# Neural-network predictions for known or invented materials (not calculations)

crystal, space group, system, method, remark, result
hexagonal SrNi2O4, P6322, -, ML-r²SCAN+U, -, m_e* 3.6 m₀
CoSiTeO6, P21, -, ML-r²SCAN+U, without LO-TO splitting, top zone-centre optical mode 919 1/cm
monolayer HfS2 on Nb(100), -, -, ML-r²SCAN+rVV10 with HSE06 band edges, this method failed a lab check, n-type Schottky barrier 0.52 eV
TiPt4Zn3, Pmma, (221) surface, ML-r2SCAN, -, surface energy 1.60 J/m²
cubic C12H12N2Te2, I-43d, C_i center, ML-HSE06, further charges may be stable, E(+1/0) - E_VBM 0.97 eV
Ga10H16Ag2I4N4, P-1, -, ML-HSE06, -, predicted energy band gap 2.95 eV
tetragonal NiPdPtCu, P4mm, -, ML-r2SCAN, -, bulk modulus K 201 GPa
hexagonal GeUSe4, P-6m2, "neutral V_U center, μ_U at the U-rich limit", ML-r²SCAN+rVV10, -, formation energy 6.20 eV
rhombohedral ordered ZnSe0.25S0.75, R3m, -, ML-r²SCAN+rVV10, -, hole effective mass 0.77 m₀
CrSbS, P213, at 300 K, ML-r²SCAN+rVV10, -, isotopically pure κ_ph 15.5 W/(m K)
monoclinic Ca5Bi2I4, P2/m, -, ML-r2SCAN, -, high-frequency dielectric constant ε_∞ (r2SCAN) 5.64
a-Si25.1Al7.1Y5.2O50N12.5, -, -, an ML model of a learned potential, -, density ρ 2.95 g/cm3